ML estimates for materials that may not exist

When AuInTe in P4̄m2, tetragonal is calculated with ML-r2SCAN+rVV10, the predicted band gap Eg is 0.00 eV.
When LiCrNb(P2O7)2 in P1 is calculated with ML-r2SCAN+U, the CBM effective mass is 6.8 m0.
When Zr₂TeO₃ in C2/m, monoclinic is calculated with ML-r2SCAN+rVV10 (remark: without LO-TO splitting), the maximum zone-center phonon frequency (no LO-TO splitting) is 643 cm^-1.
We ran ML-r2SCAN+D4 on Sr5AgO6 in C2/m and found that its modulus of rigidity is 47.3 GPa.
When C2/m NbSb2(001) on 4H SiC(10-10) is calculated with ML-r2SCAN+rVV10 (remark: this method failed a lab check), the work of separation W_sep is 2.99 J/m².
When amorphous Si77Sr23 oxynitride with 21% N is calculated with ML-DFT-r2SCAN (remark: a learned potential made the glass), the predicted bandgap with tail states is 3.54 eV.
When the Ga₀.₇₅In₀.₂₅P/ZnSe₀.₈₁₂₅S₀.₁₈₇₅ heterojunction (substrate: GaAs(001)) is calculated with ML-HSE06 + spin-orbit coupling (remark: this method failed a lab check), the VBO (In₀.₂₅Ga₀.₇₅P − ZnS₀.₁₈₇₅Se₀.₈₁₂₅) is 0.54 eV.
When zircon-type TbVO₄(110) on monoclinic As₂Se₃(010) is calculated with ML-r2SCAN+rVV10 with HSE06 band edges (remark: 4f levels left out), the VBO (TbVO₄ − As₂Se₃) is -3.00 eV.
When CsBa2Cl5 in P21/c is calculated with ML-r2SCAN+rVV10 (remark: without LO-TO splitting), the maximum zone-center phonon frequency (no LO-TO splitting) is 209 cm^-1.
When the (017) Ag₃Au₄ surface in Immm, orthorhombic is calculated with an ML model of the study of adsorption in HSE06+D4 (starting from r2SCAN's structures), the HSE06-D4 adsorption energy of CO is -0.49 eV.
We ran an ML model of the study of a defect (r2SCAN+rVV10, against HSE06's band edges) on P on S's site in Nd3NS3 in Pnma (remark: further charges may be stable) and found that its formation energy of the defect with the Fermi level at mid-gap, under growth conditions that favour it is 1.35 eV.
We ran ML-BEEF-vdW, on RPBE's structures on the (102) Hf₄GeC₂P surface in P4/mmm, tetragonal and found that its energy of adsorption Ead of oxygen at the BEEF-vdW level is -1.65 eV.
When bilayer In2TeI2 is calculated with ML-r2SCAN+rVV10 (remark: this method failed a lab check), the ideal work of separation is 0.194 J/m².
We ran ML-DFT-HSE06 on an iron self-interstitial (Feᵢ) in FeMoO₄·H₂O in P1̄, triclinic (remark: further charges may be stable) and found that its trap level Et − Ev (+/0) is 2.35 eV.
We ran ML-DFT-r2SCAN on Gd₂PdSb₄ in P4̄m2, tetragonal and found that its predicted band gap Eg is 0.00 eV.
We ran an ML model of a dielectric-dependent hybrid + spin-orbit coupling on the BaSnO₃/K₀.₅Na₀.₅Ta₀.₂₅Nb₀.₇₅O₃ heterojunction (substrate: K₀.₅Na₀.₅Ta₀.₂₅Nb₀.₇₅O₃(001)) (remark: this method failed a lab check) and found that its CBO (K₀.₅Na₀.₅Ta₀.₂₅Nb₀.₇₅O₃ − BaSnO₃) is -0.10 eV.
We ran ML-DFT-r2SCAN on the (001) NC surface in Pbca, orthorhombic and found that its IP is 9.13 eV.
We ran ML-r2SCAN+rVV10 on Ca₄Eu₇SnAs₄Br₁₂ in P4/mmm, tetragonal and found that its predicted band gap Eg is 0.00 eV.
We ran an ML model of the study of a defect (r2SCAN, against HSE06's band edges) on actinium replacing nitrogen (Ac_N) in trisilicon tetranitride (Si₃N₄) in P6₃/m, hexagonal (remark: further charges may be stable) and found that its formation energy of the defect with the Fermi level at mid-gap, under growth conditions that favour it is 7.38 eV.
When gadolinium orthogallate (GdGaO₃) in R3̄, rhombohedral (at a temperature of 300 K) is calculated with ML-DFT-r2SCAN, the isotope-pure lattice thermal conductivity (LTC) is 4.7 W/(m K).
When K4Ga4S7O in Cc is calculated with ML-DFT-r2SCAN, the r2SCAN high-frequency relative permittivity is 3.75.
We ran ML-DFT-r2SCAN on magnesium boronitride (Mg₃BN₃) in P6₃cm, hexagonal and found that its modulus of rigidity is 46.1 GPa.
We ran ML-r2SCAN+rVV10 with HSE06 band edges on the Ir(001)/SnO(001) (litharge type) interface and found that its n-type barrier height is 0.08 eV.
When amorphous Ge₂₆Ga₁₅Si₅Se₅₄ is calculated with an ML model of a learned potential, the ρ is 4.52 g/cc.